Approximate values from a learned model:

ZrTe2/1L SnO; ML-r2SCAN+rVV10 with HSE06 band edges (remark: this method failed a lab check); electron barrier 2.71 eV
NaNdP4O12 (P21/c, monoclinic); ML-r2SCAN; electron effective mass 0.55 m_e
HgGe2Bi2(1 1 0) slab (I4/mmm, tetragonal); ML-r2SCAN+rVV10; work function 4.20 eV
Ti3Mn3Al2Pd10Ru2 (C2/m, monoclinic); ML-r2SCAN; estimated band gap 0.00 eV
MgAl2 (I41/amd), Al migration by the vacancy mechanism, path: the easiest; ML-r2SCAN on a learned potential's paths; migration barrier 0.58 eV
a-Ge–Sb–S (26 at.% Ge, 54 at.% Sb and 20 at.% S); ML-r2SCAN+rVV10 (remark: a learned potential made the glass); formation energy 0.04 eV/atom
BaScN(1 1 2) slab (I4/mmm, tetragonal); ML-r2SCAN+rVV10; work function 2.48 eV
CaSc2Al3InTe10 (Imma, orthorhombic); ML-r2SCAN; hole mass 0.76 m_e